Machine-learning estimates, not calculations

Task: estimate the surrogate r2SCAN+rVV10 result for Nb4N5(001) on top of ThGe(100).
Answer: work of separation W_sep 1.5 J/m^2

Task: estimate the surrogate r2SCAN+rVV10 result for δ-NbN(100) on top of MoB2(10-14).
Answer: work of separation W_sep 2.8 J/m^2

Task: estimate the surrogate r2SCAN+rVV10 result for hexagonal La(0001) on top of IrGe4(0001).
Answer: work of separation W_sep 3.1 J/m^2

Task: estimate the surrogate r2SCAN+rVV10 result for Mo(111) on top of AlP(100) (remark: this method failed a lab check: work of separation).
Answer: work of separation W_sep 3.6 J/m^2